ML estimates for possibly hypothetical materials.

| formula | symmetry | method | effective mass of holes [m₀] |
|---|---|---|---|
| mullite-type Bi₂Ga₄O₉ | - | ML-DFT-r2SCAN | 3.9 |
| tetragonal Cu₄MoO₅ (copper molybdenum oxide) | #90 | ML-DFT-r2SCAN | 5.8 |
| MgCd4Te5 | P3m1 | ML-r2SCAN+rVV10 | 0.88 |
| RbY(SeO4)2 | P-3 | ML-r2SCAN+U | 8.2 |
| triclinic Y₁₇FeZr₆O₃₆ (yttrium iron zirconium oxide) | #1 | ML-DFT-r2SCAN | 15.5 |
| tetragonal Li₂Si₁₃C₁₃ | #122 | ML-DFT-r2SCAN | 1.05 |
| monoclinic ScCdSe₂At | #11 | ML-r2SCAN+rVV10 | 0.60 |
| monoclinic SrZnNiO₃ (strontium zinc nickel oxide) | #11 | ML-r2SCAN+U | 2.81 |